Compound  Functional  Remark  Contact angle [degrees]
Li(110) in contact with YF3(111) (β-YF3 structure)  ML-r²SCAN+rVV10  this method failed a lab check  49
Pb(111) in contact with CoSi2(110) (fluorite structure)  ML-r²SCAN+rVV10  this method failed a lab check  0
Ti(0001) in contact with MoSi2(110) (molybdenum disilicide structure)  ML-r²SCAN+rVV10  this method failed a lab check  14
Co(0001) in contact with N-terminated Ti3AlN(111) (antiperovskite structure)  ML-r²SCAN+rVV10  this method failed a lab check  60